Estimates, from a fitted model

Columns: ML-estimated conduction-band effective mass [m₀]; ML-estimated thermal conductivity λ [W/(m K)]; ML-estimated Debye temperature θ_D [K]
Bi1 I22 K3 Se1 Tl6: 0.76 0.286 97.5
lithium indium mercury selenide (Li$_{2}$In$_{4}$Hg$_{2}$Se$_{9}$): 0.141 1.28 181
potassium thallium bromide (KTl$_{2}$Br$_{3}$): 0.429 0.400 118
NCl3: 4.04 1.58 160
Ca2Ti7O16: 5.6 2.24 614
zinc silicide (Zn$_{2}$Si): 0.288 8.5 413
Ca4GeAs4: 0.403 1.77 304
HgSc2Se4: 0.163 1.34 197
SrSiAs2: 0.396 3.55 252
BaTi3Se7: 1.24 0.57 227
indium gallium sulfide (In$_{0.417}$Ga$_{1.668}$S$_{3}$): 0.268 1.39 279
Nb$_{0.981}$O$_{1.8}$N$_{0.2}$ (space group P6/mmm): 1.80 2.36 531
I1 Sb1: 0.221 0.92 125
Rb2ScBr4: 3.85 0.63 144
K$_{6}$Sn$_{2}$Zn intermetallic: 0.250 0.79 168
Ag1 Al1 Cr6 S14 Sr3: 1.46 1.17 318
Ga1 O5 Sb1 Sr1: 0.376 3.32 424
yttrium scandium zinc oxide (YScZn$_{3}$O$_{6}$): 0.437 8.1 466
Br1 Er1 S1 (space group P3m1): 0.79 2.79 186
Er1 F1 Te1 (space group P6$_{3}$mc): 1.20 2.61 228
Cd$_{1.45}$In$_{1.02}$Fe$_{0.08}$Sn$_{0.45}$O$_{4}$: 0.211 4.17 370
NaLi2Sb: 0.339 3.17 324
rubidium cadmium arsenide (RbCdAs): 0.067 2.14 192
RbI0.6Cl0.4: 0.396 1.52 126
Pb0.89Sn0.11Se: 0.0475 1.26 173
BiNCl: 0.374 1.59 191
Ca1 Ge1 Nb2 O8: 2.40 2.04 460
Cd$_{1.45}$In$_{1.1}$Sn$_{0.4455}$Pb$_{0.0045}$O$_{4}$: 0.190 3.86 364
Cd3 Na6 P2 S11: 0.377 0.96 247
As6 S1 (space group Pmna): 0.345 3.33 213
strontium platinum oxide (SrPt$_{4}$O$_{6}$): 1.13 5.6 314